Estimated by a model fitted to DFT

I4/mcm Ta5Si3 (110)/P-6m2 WN (0001) interface
functional: estimated r²SCAN+rVV10
work of separation W_sep: 6.1 J/m²

Au(001) on Li2CO3(001) (zabuyelite structure)
functional: estimated r²SCAN+rVV10
remark: this method failed a lab check: a work of adhesion's change between two substrates
work of separation W_sep: 0.5 J/m²

Im-3m Ta (100)/Pnnm PtO2 (100) interface
functional: estimated r²SCAN+rVV10
remark: this method failed a lab check: work of separation
work of separation W_sep: 5.3 J/m²

R-3m NaLuS2 (10-14)/Fd-3m MgIn2S4 (100) interface
functional: estimated r²SCAN+rVV10
work of separation W_sep: 0.5 J/m²